ML estimates for materials that may not exist:

ML-r²SCAN run on NaSrAlAu2 (P42/mnm) finished: ρ(300 K) = 38.7 μΩ cm
ML-r²SCAN run on YMg₅Al₂AgAu₂ (Pmm2, orthorhombic) finished: ρ(300 K) = 16.4 μΩ cm
ML-GGA-PBEsol run on BaTi₆AlTlNi₄As₆ (P4mm, tetragonal) finished: ρ(300 K) = 59 μΩ cm
ML-r²SCAN run on Zr₃Ti₉Al₄B₁₂C₇ (P6₃mc, hexagonal) finished: ρ(300 K) = 26.9 μΩ cm
ML-r²SCAN run on BaMg₂Mn₂ intermetallic (Pbcm, orthorhombic) finished: ρ(300 K) = 102 μΩ cm
ML-r²SCAN run on Sc3InO (Pnma) finished: ρ(300 K) = 65 μΩ cm
ML-GGA-PBEsol run on ZrSiTe (P4/nmm) finished: ρ(300 K) = 18.6 μΩ cm
ML-r²SCAN run on BaMg₃Ni₂ intermetallic (C2/m, monoclinic) finished: ρ(300 K) = 36.6 μΩ cm
ML-GGA-PBEsol run on Li5MgCa2 (R-3m) finished: ρ(300 K) = 14.8 μΩ cm
ML-GGA-PBEsol run on Cu₂Sn₂₁Bi₆Ir intermetallic (P-4m2, tetragonal) finished: ρ(300 K) = 73 μΩ cm
ML-GGA-PBEsol run on YAu₂Al₂ intermetallic (P4/nmm, tetragonal) finished: ρ(300 K) = 18.5 μΩ cm
ML-PBEsol + SOC run on SrNi₅ intermetallic (P6/mmm, hexagonal) finished: ρ(300 K) = 14.2 μΩ cm